A fitted model's guesses for possibly hypothetical materials:

| compound | method | remark | work per unit area to separate the interface without relaxation [J/m^2] |
|---|---|---|---|
| Nb3In/Al2O3 | ML-r2SCAN | a learned potential made the glass | 1.11 |